Properties predicted by machine learning (not simulated directly).

| crystal | symmetry | system | theory | remark | result |
|---|---|---|---|---|---|
| K3CoSb4 | Pmmn | - | ML-r²SCAN | - | modulus of rigidity 8.2 GPa |
| film of ZrB2(10-11) (P6/mmm) on BaTe3(100) (P-42_1m) | - | - | ML-r2SCAN+rVV10 with HSE06 band edges | this method failed a lab check | electron barrier height 0.86 eV |
| BaTa2N4 | Fd-3m | - | ML-r²SCAN | - | modulus of rigidity 39.1 GPa |
| La3Y2 | I4/mmm | - | ML-optB86b-vdW | - | predicted bandgap energy 0.00 eV |
| YLuO3 | P6_3cm | neutral V_Y, under yttrium-rich conditions | ML-r²SCAN | - | E_form 14.15 eV |
| CsW(PO4)2 | C2/m | - | ML-r2SCAN+U | - | electronic part of the relative permittivity (εel) 3.01 |
| C6H5BrN2O2 | Pna2_1 | - | ML-HSE | - | electronic part of the relative permittivity (εel) 3.04 |
| HfTe3 | P21/m | - | ML-PBEsol + SOC | - | ρ(300 K) 52 μΩ cm |
| Ca3Zr8Zn6Ni3Au6 | P4mm | (001) surface plane | ML-r²SCAN | - | r²SCAN adsorption energy of O -1.66 eV |
| Nb2Pd4Pt | C2/m | - | ML-r²SCAN | - | ωp 3.39 eV |
| V2AlC/4H-SiC(0001) Schottky junction | - | - | ML-r²SCAN | - | areal energy density of the interface 0.49 J/m2 |
| B3AsSe2 | P3m1 | - | ML-HSE | - | predicted bandgap energy 2.06 eV |
| stannite-type Ag2ZnGeS4 | - | - | ML-r²SCAN | without LO-TO splitting | maximum zone-center phonon frequency (no LO-TO splitting) 379 cm⁻¹ |
| amorphous Sb22Ge5Se53Nb20 | - | - | ML-r2SCAN+rVV10 | a learned potential made the glass | volumetric mass density 5.23 g/cm^3 |
| CGeO4 | Cmmm | germanium–carbon anti-site defect pair, charge: 0 | ML-r²SCAN | - | energy required to interchange two atoms on nearby lattice sites 3.22 eV |
| La2CuPdO6 | P2_1/c | - | ML-r2SCAN+U | - | electron effective mass m* 1.82 m_0 |